Formula & Symmetry & Functional & Result \\
\hline
Ti₃SiSb(1 0 3) surface & P4/nmm, #129 & ML-RPBE & adsorption energy of N by RPBE -2.3 eV \\
ZrSc₄N₄(3 1 0) surface & I4/m, #87 & an ML model of the study of adsorption in HSE06 (starting from r²SCAN's structures) & adsorption energy of S by HSE06 -3.6 eV \\